Machine-learning estimates, not calculations

According to ML-predicted HSE06, the P-Hf pair (P_O–Hf_Al) in rhombohedral lanthanum aluminum oxide (remark: shallow levels aren't counted) has a transition level (+6/+8) above Ev of 0.64 eV.